# Properties predicted by machine learning for known or invented materials (not first-principles results)

ML-r2SCAN+rVV10 run on Ru(0001) on ZrO2-ended BaZrO3(001) (cubic perovskite structure) (remark: this method failed a lab check) finished: interfacial work of separation = 1.4 J/m2
ML-r2SCAN+rVV10 run on PbF2(110) with an Ir(111) overlayer (remark: this method failed a lab check) finished: interfacial work of separation = 0.7 J/m2
ML-r2SCAN+rVV10 run on Nb2O5(100) with a V(110) overlayer (remark: this method failed a lab check) finished: interfacial work of separation = 3.9 J/m2
ML-r2SCAN+rVV10 run on TaC(001) with a Tl(0001) overlayer (remark: this method failed a lab check) finished: interfacial work of separation = 1.0 J/m2